Approximate values from a learned model for known or invented materials:

We ran ML-r2SCAN meta-GGA on Ti₂IrBa [Cmcm] and found that its product of resistivity and mean free path is 23 ×10⁻¹⁶ Ω m².

When Sc4CoZn2Al [R-3m] is calculated with ML-r2SCAN meta-GGA, the product of resistivity and mean free path is 22 ×10⁻¹⁶ Ω m².

We ran ML-r2SCAN meta-GGA on CaNi2Pt [Pmmn] and found that its product of resistivity and mean free path is 21 ×10⁻¹⁶ Ω m².

When InMg₂Rh₃ [P3̄m1] is calculated with ML-r2SCAN meta-GGA, the product of resistivity and mean free path is 11 ×10⁻¹⁶ Ω m².

When Y15Tl14N7F43 [P4/mmm] is calculated with ML-r2SCAN meta-GGA, the product of resistivity and mean free path is 99 ×10⁻¹⁶ Ω m².

When Zr₂PdAg [Amm2] is calculated with ML-r2SCAN meta-GGA, the product of resistivity and mean free path is 16 ×10⁻¹⁶ Ω m².

When Y₂Rh₃Al₅ [Ibam] is calculated with ML-r2SCAN meta-GGA, the product of resistivity and mean free path is 27 ×10⁻¹⁶ Ω m².

When Mo₅C₂As [I4/mcm] is calculated with ML-r2SCAN meta-GGA, the product of resistivity and mean free path is 11 ×10⁻¹⁶ Ω m².

When Pt₅Cu₄Ga [P4/mmm] is calculated with ML-r2SCAN meta-GGA, the product of resistivity and mean free path is 10 ×10⁻¹⁶ Ω m².

When Ta5Al2C3 [C2/m] is calculated with ML-r2SCAN meta-GGA, the product of resistivity and mean free path is 23 ×10⁻¹⁶ Ω m².

When CaTaIn₄ [I4̄m2] is calculated with ML-r2SCAN meta-GGA, the product of resistivity and mean free path is 24 ×10⁻¹⁶ Ω m².

When Ba₄MgCd₃O₁₂ [R3̄m] is calculated with ML-r2SCAN meta-GGA, the product of resistivity and mean free path is 37 ×10⁻¹⁶ Ω m².